Crystal & Theory & Remark & Result \\
\hline
non-crystalline Ta$_2$O$_5$-doped ZrO$_2$ (3.1 mol% Ta$_2$O$_5$) & ML-r2SCAN+rVV10 & a learned potential made the glass & E$_{form}$ -3.63 eV per atom \\
ZnSTe (Te content 50%)/AlAsP (P content 43.75%), coherently strained to (001)-oriented GaAs & ML-HSE06 with spin–orbit coupling & this method failed a lab check & VBM of ZnS$_{0.5}$Te$_{0.5}$ relative to AlAs$_{0.5625}$P$_{0.4375}$ 0.26 eV \\